W(110)/GeO2(0001) (quartz structure) by ML-r²SCAN+rVV10 (remark: this method failed a lab check) -> work of separation 1.32 J/m^2
Ca2Si6Sr in C2/m by ML-r²SCAN -> formation energy per atom -0.38 eV/atom
Al2SiZn(101) surface in P4/mmm by ML-r²SCAN+rVV10 -> work function 4.25 eV
non-crystalline Si0.55B0.25Sr0.12Mg0.08O0.752N0.615 by ML-r²SCAN+rVV10 (remark: a learned potential made the glass) -> energy of formation -2.05 eV/atom